Surrogate-model predictions

crystal  theory  work of separation [J/m²]
orthorhombic CaAg(111) grown on hexagonal Cd(101̄1)  ML-estimated r²SCAN+rVV10  1.63
cubic IrP₃(100) grown on cubic BaO(100)  ML-estimated r²SCAN+rVV10  1.14